Surrogate-model predictions

Q: What does ML-estimated r2SCAN+rVV10 give for I4/mmm HfH2(112) on Pm-3m NiAl(110)?
A: The ideal work of separation (W_sep) is 2.67 J/m2.